# Predictions of a model fitted to DFT for known or invented materials (not calculations)

crystal, symmetry, functional, least unscreened plasma energy over polarisations [eV]
MnAl₂GaCuSb₂Pt₁₃, P1, ML-r2SCAN, 2.60
Ni₅RuPt₄, Cmmm, ML-r2SCAN, 4.74
Sc₂In₃Ge₃, Pmmm, ML-r2SCAN, 6.00
Y3Pd3As2Sn, Amm2, ML-r2SCAN, 2.23
PtMnCo, Imma, ML-r2SCAN, 3.69
LaIrPdGa₂, P4/nmm, ML-r2SCAN, 2.93
CaHf₁₂In₂NiSb₆, P3m1, ML-r2SCAN, 1.30
CrNb₂Se₆, C2/m, ML-r2SCAN, 0.95
NbMn₂, I4/mmm, ML-r2SCAN, 2.34
Ba₉Ag₉MoRu₃Au₃, P4/mmm, ML-r2SCAN, 1.35
Sr₂ZnAsPd₃Pt₃, R3m, ML-r2SCAN, 2.07
BaPtInAl₅, Imm2, ML-r2SCAN, 4.13
W₅Fe₄Zn, C2/c, ML-r2SCAN, 2.16
CuSc₂MgNi₄, R3̄m, ML-r2SCAN, 5.33
BaSrPd₄Ca₂, P6̄m2, ML-r2SCAN, 2.34
La2IrCo, Amm2, ML-r2SCAN, 1.88